Estimates, from a fitted model

ML-estimated fundamental gap [eV]
Rb0.15Li1.85CuO2 (#71): 1.93
Rb0.85Cs0.15Ga3S5: 3.51
SrSc1.9In0.1Sn3O10: 4.52
Mg0.6Cd0.4S2O7: 6.22
Cs3N: 1.02
Mo0.7W0.3Se1.38S0.62: 1.66
Rb3Nb9(TeO8)4: 3.34
KTlZnSn2Se6: 1.87
B0.94Al0.06As (#216): 1.81
InB3 (#74): 1.21
Hg0.949Ba1.6Sr0.4CuO4.02: 1.51
RbYSi2O6: 6.75
Y1.6La0.4S3: 2.37
Cd0.94Mn0.06F2 (#225): 6.22
InSb2O4Cl: 2.79
B12Ba8Fe10O41: 2.36